Estimates for ideal, clean interfaces

We ran estimated r²SCAN+rVV10 on the CuZn (110)/Mo2B (101) (CuAl2 type) interface (remark: this method has passed no lab check, and failed one on pairs that react) and found that its work of separation W_sep is 3.5 J/m2.
We ran estimated r²SCAN+rVV10 on NiAl(110) on PdCoO2(01−12) (delafossite structure) (remark: this method has passed no lab check, and failed one on pairs that react) and found that its work of separation W_sep is 2.4 J/m2.
When a NbP (103)/Cu (100) stack is calculated with estimated r²SCAN+rVV10, the work of separation W_sep is 2.9 J/m2.
When a cubic CuI (111)A/SrCaSi (001) stack is calculated with estimated r²SCAN+rVV10, the work of separation W_sep is 0.7 J/m2.
We ran estimated r²SCAN+rVV10 on the Ti (0001)/HfO2 (210) (polar orthorhombic hafnia structure) interface (remark: this method failed a lab check: a work of adhesion's change between two substrates) and found that its work of separation W_sep is 2.5 J/m2.
We ran estimated r²SCAN+rVV10 on a FePd (001)/WTe2 (001) stack and found that its work of separation W_sep is 1.5 J/m2.
We ran estimated r²SCAN+rVV10 on Pnma PdGe(101) on P42/mnm MgF2(110) (remark: this method failed a lab check: work of separation) and found that its work of separation W_sep is 0.5 J/m2.
We ran estimated r²SCAN+rVV10 on C2/c ZrMo2O8(001) on F-43m InSb(110) and found that its work of separation W_sep is 0.4 J/m2.
We ran estimated r²SCAN+rVV10 on a BaNb4O6 (001)/InAs (110) stack (remark: this method failed a lab check: work of separation) and found that its work of separation W_sep is 0.7 J/m2.
We ran estimated r²SCAN+rVV10 on P6/mmm ScB2(0001) on Imm2 Cu2SnTe3(010) and found that its work of separation W_sep is 2.1 J/m2.
When an InS (010)/BP (110) stack is calculated with estimated r²SCAN+rVV10, the work of separation W_sep is 1.9 J/m2.
When a HfB2 (10-11)/CoO (100) stack is calculated with estimated r²SCAN+rVV10 (remark: this method failed a lab check: work of separation), the work of separation W_sep is 1.8 J/m2.